Q: What does ML-r2SCAN give for Zn$_2$InRh$_5$Y$_2$ (F$\bar{4}$3m)?
A: The mean imaginary part of the interband dielectric function from 800 to 2500 nm is 38.1.

Q: What does ML-r2SCAN give for AlRh$_2$ (I4/mcm)?
A: The mean imaginary part of the interband dielectric function from 800 to 2500 nm is 47.8.